Neither calculated nor measured, every value below is a machine-learned model's estimate of what the named method would find. Some random noise has been added.

When one Ga atom in place of a host Ca atom paired with one Te atom in place of a host F atom at nearest-neighbour distance in fluorite CaF2 is treated with surrogate HSE06, the binding energy (energy released when two neutral defects form a neutral pair) is 6.4 eV.
Using surrogate HSE06, we find that the neutral-pair binding energy (positive when the pair is more stable than its separate neutral parts) for the nearest-neighbour pair of one Au atom in an interstitial position and B at an interstitial site in SiC (P63mc) is 2.5 eV.
If surrogate HSE06 is used for the In vacancy directly beside one B atom in place of a host Ga atom in In0.5Ga0.5As, with In and Ga in alternate (001) planes (the real alloy is mostly random) (remark: all defects neutral), the resulting defect-defect binding energy is 0.30 eV.
Checked the surrogate HSE06 neutral complex binding energy for the Ba-on-La substitution paired with the V_La defect at nearest-neighbour distance in hexagonal La2O3 and got -0.59 eV.
If you need the binding energy (energy released when two neutral defects form a neutral pair) for the Nb_i defect next to an extra Al atom between lattice sites in rutile TiO2, surrogate HSE06 gives -0.7 eV.
The surrogate HSE06 data give the association energy (energy released on pairing, with all species neutral) for one Sr atom in place of a host In atom next to a vacant In site in bixbyite In2O3 as -0.4 eV.
The surrogate HSE06 number for the pair binding energy of one vanadium atom in an interstitial position paired with the Bi-on-N substitution at nearest-neighbour distance in BN (P63/mmc) (remark: all defects neutral) is about 0.08 eV.
[surrogate HSE06] The pair binding strength (energy by which the neutral pair lies below its separate neutral constituents) for an interstitial Co atom paired with substitutional Si on the Zr site at nearest-neighbour distance in monoclinic ZrO2 is 2.38 eV.
Modelling La at a site normally held by Ga in the first coordination shell of Cr at a site normally held by Ga in GaN (P63mc) with surrogate HSE06, one finds that the pair binding strength (energy by which the neutral pair lies below its separate neutral constituents) is 0.8 eV.
We report the surrogate HSE06 pairwise binding energy for the nearest-neighbour pair of the Ga-on-La substitution and one Cl atom in an interstitial position in La2O3 (remark: all defects neutral) as 1.17 eV.
Based on surrogate HSE06, the pair binding strength (energy by which the neutral pair lies below its separate neutral constituents) for one Zr atom in place of a host W atom and the Ta_i defect on neighbouring sites in WSe2 (P63/mmc) is estimated at about 1.6 eV.
In this work, the defect-defect binding energy for the nearest-neighbour configuration of one Ag atom in an interstitial position and S at a site normally held by O in BeO (remark: all defects neutral) at the surrogate HSE06 level is about -0.2 eV.
Property: pair binding energy (neutral charge states, negative if unbound); system: an adsorbed Au atom taken up by the Mo vacancy in monolayer MoSe2; surrogate HSE06 value: 2.67 eV.
Property: pair binding energy (neutral charge states, negative if unbound); system: the nearest-neighbour pair of Sn on the Al sublattice and a vacancy left by a missing O atom in LaAlO3 (R-3c); surrogate HSE06 value: 1.8 eV.
